Estimates from a network trained on simulations for real and hypothetical materials:

In0.5625Al0.4375As0.6875Sb0.3125–gallium antimonide heterointerface, coherently strained to (110)-oriented InAs0.5625P0.4375 by ML-HSE06 + SOC (remark: this method failed a lab check) => hole barrier from the first layer into the second -0.6 eV
InAs1−xPx (x = 0.8125)–In0.5Ga0.5As0.5Sb0.5 heterointerface, coherently strained to (001)-oriented GaP by ML-HSE06 + SOC (remark: this method failed a lab check) => hole barrier from the first layer into the second -1.0 eV
InxAl1−xAs (x = 0.5)–In0.5Ga0.5P0.625Sb0.375 heterointerface, coherently strained to (001)-oriented InP by ML-HSE06 + SOC (remark: this method failed a lab check) => hole barrier from the first layer into the second -0.5 eV
In0.125Al0.875As/In0.375Al0.625As on GaAs(001) by ML-HSE06 + SOC (remark: this method failed a lab check) => hole barrier from the first layer into the second -0.2 eV
InxGa1−xP (x = 0.3125)–ZnxMg1−xTe (x = 0.3125) heterointerface, coherently strained to (001)-oriented In0.125Al0.875As by ML-HSE06 + SOC (remark: this method failed a lab check) => hole barrier from the first layer into the second -0.2 eV
InAs1−xPx (x = 0.8125)–InAs1−xPx (x = 0.125) heterointerface, coherently strained to (001)-oriented In0.9375Ga0.0625As by ML-HSE06 + SOC (remark: this method failed a lab check) => hole barrier from the first layer into the second -0.2 eV
In0.625Al0.0625Ga0.3125As–In0.875Ga0.125As0.6875P0.3125 heterointerface, coherently strained to (001)-oriented InP by ML-HSE06 + SOC (remark: this method failed a lab check) => hole barrier from the first layer into the second 0.0 eV
Si1−xGex (x = 0.84375)–Si1−xGex (x = 0.625) heterointerface, coherently strained to (001)-oriented Si0.25Ge0.75 by ML-HSE06 + SOC (remark: this method failed a lab check) => hole barrier from the first layer into the second 0.2 eV
AlP1−xSbx (x = 0.9375)–In0.9375Al0.0625As0.4375P0.5625 heterointerface, coherently strained to (001)-oriented In0.6875Ga0.3125As by ML-HSE06 + SOC (remark: this method failed a lab check) => hole barrier from the first layer into the second 0.6 eV
AlAs1−xSbx (x = 0.0625)–gallium arsenide heterointerface, coherently strained to (110)-oriented GaAs by ML-HSE06 + SOC (remark: this method failed a lab check) => hole barrier from the first layer into the second -0.4 eV
In0.0625Ga0.9375As0.6875Sb0.3125–HgxCd1−xS (x = 0.625) heterointerface, coherently strained to (001)-oriented Zn0.0625Mg0.9375Se by ML-HSE06 + SOC (remark: this method failed a lab check) => hole barrier from the first layer into the second 1.1 eV
HgxMg1−xS (x = 0.1875)–Si1−xGex (x = 0.875) heterointerface, coherently strained to (001)-oriented Si0.25Ge0.75 by ML-HSE06 + SOC (remark: this method failed a lab check) => hole barrier from the first layer into the second -2.2 eV